amorphous Ti38B32Al30 oxide by ML-r²SCAN+rVV10 (remark: a learned potential made the glass) => material density 3.1 g cm⁻³
amorphous In₂O₃-SnO₂-SiO₂-Al₂O₃ (41.9 mol% In₂O₃, 10.3 mol% SiO₂ and 5.1 mol% Al₂O₃, balance SnO₂) by ML-r2SCAN (remark: a learned potential made the glass) => ε_s 14
MgNbNi₄(210) surface (F4̄3m) by ML-RPBE => E_ads(S) from RPBE -2.5 eV
Ca₂Sn₃Se₈ (C2/m) by ML-HSE06 => total (electronic + ionic) dielectric constant 14
Sr₂Ca₃As₃(101̄0) surface (P6₃/mcm) by ML-r²SCAN+rVV10 => work function 2.7 eV
Cu₂CdSiS₄ (I4̄2m), Siᵢ, optimal growth conditions for forming the defect by ML-r²SCAN+rVV10 with HSE06 band edges (remark: further charges may be stable) => midgap formation energy 4.3 eV
HfTa₂As₂Se (P6̄m2) by ML-r2SCAN => shear modulus G 96 GPa
orthorhombic GeSe(100)/tetragonal NiSi₃P₄(102) interface by ML-r²SCAN+rVV10 (remark: this method failed a lab check) => interfacial work of separation 0.6 J/m^2
amorphous Ca₀.₅₈B₀.₂₉Al₀.₁₃OxNy (N/(N+O) = 0.14) by ML-r2SCAN (remark: a learned potential made the glass) => ε_s 11
amorphous SiO₂/HfO₂ with a mixed-oxide dipole layer (75% Al, 25% Nd) by ML-r2SCAN (remark: a learned potential made the glass; this method failed a lab check; the HfO2 is largely crystalline) => shift in threshold voltage -0.12 V
CsP3O8 (I4/mmm) by ML-r2SCAN (remark: without LO-TO splitting) => ω_max(Γ) 1347 1/cm
amorphous As18Ga12Te70 by an ML model of a learned potential => mass density ρ_m 5.4 g cm⁻³
In₀.₁₂₅Ga₀.₈₇₅As₀.₁₂₅Sb₀.₈₇₅/Hg₀.₅Mg₀.₅S₀.₈₇₅Se₀.₁₂₅ heterostructure, (001) orientation, at the in-plane lattice constant of AlAs₀.₉₃₇₅Sb₀.₀₆₂₅ by ML-HSE06 + SOC (remark: this method failed a lab check) => hole barrier from In₀.₁₂₅Ga₀.₈₇₅As₀.₁₂₅Sb₀.₈₇₅ into Hg₀.₅Mg₀.₅S₀.₈₇₅Se₀.₁₂₅ 2.1 eV
amorphous Ge47Sb16Si8Se29 by ML-r²SCAN+D3 (remark: a learned potential made the glass) => estimated band gap excluding tail states 1.2 eV
GdSc₆Ge(111) surface (Fm3̄m) by ML-RPBE => E_ads(N) from RPBE -3.1 eV
LaAlO₃(101̄4) (rhombohedral perovskite type)/Ga(010) interface by ML-r²SCAN+rVV10 with HSE06 band edges => n-type Schottky barrier height 1.4 eV